Surrogate-model predictions

ML-HSE06 run on zinc blende GaAs, Hf_{Ga}–As_{Ga} center finished: binding energy of the complex (As_{Ga}^0 + Hf_{Ga}^+ → (As_{Ga}–Hf_{Ga})^+, energy cost of separating the pair) = 0.23 eV
estimated HSE06 run on alpha-quartz SiO2 (P3221), C_{O}–Ba_{Si} center finished: binding energy of the complex (neutral defects, energy cost of separating the pair) = 5.2 eV
ML-HSE06 run on monoclinic HfO2 (P21/c), Sr_{Hf}–P_{Hf} center (remark: shallow levels aren't counted) finished: (3-/-) defect level below the bottom of the conduction band = 1.13 eV
estimated HSE06 run on corundum (Al2O3), N_{i}–Ge_{Al} center finished: binding energy of the complex (Ge_{Al}^+ + N_{i}^+ → (Ge_{Al}–N_{i})^2+, energy cost of separating the pair) = -0.27 eV
ML-estimated HSE06 run on monoclinic ZrO2 (P21/c), V_{Zr}–Sc_{Zr} center (remark: shallow levels aren't counted) finished: (2-/-) defect level above the top of the valence band = 2.14 eV
ML-estimated HSE06 run on wurtzite BeO (P63mc), H_{i}–Cu_{i} center finished: binding energy of the complex (Cu_{i}^+ + H_{i}^- → (Cu_{i}–H_{i})^0, energy cost of separating the pair) = 1.66 eV
ML-HSE06 run on hexagonal La2O3, Cu_{i}–N_{O} center (remark: shallow levels aren't counted) finished: (+/2+) defect level above the top of the valence band = 1.92 eV
surrogate HSE06 run on monoclinic Ga2O3, Zn_{Ga}–Sr_{Ga} center (remark: shallow levels aren't counted) finished: (-/0) defect level above the top of the valence band = 1.14 eV
surrogate HSE06 run on wurtzite GaN (P63mc), Cu_{i}–Ge_{Ga} center (remark: shallow levels aren't counted) finished: (0/2+) defect level below the bottom of the conduction band = 0.65 eV
surrogate HSE06 run on MgO (Fm-3m), C_{i}–Sr_{Mg} center finished: binding energy of the complex (Sr_{Mg}^0 + C_{i}^0 → (Sr_{Mg}–C_{i})^0, energy cost of separating the pair) = 0.37 eV
surrogate HSE06 run on rhombohedral LaAlO3 (R-3c), Ge on Al's site next to Mg on La's site finished: binding energy of the complex (Ge_{Al}^0 + Mg_{La}^- → (Ge_{Al}–Mg_{La})^-, energy cost of separating the pair) = 0.15 eV
surrogate HSE06 run on CuAu-I ordered InGaAs2, O_{As}–Mn_{In} center, ordered alloy finished: binding energy of the complex (Fermi energy at the valence band edge, energy cost of separating the pair) = 0.41 eV